Estimated by a model fitted to DFT

| compound | functional | work of separation W$_{sep}$ [J/m2] |
|---|---|---|
| zircon-type YVO$_{4}$(100)/zircon-type TbAsO$_{4}$(100) interface | estimated r2SCAN+rVV10 | 1.65 |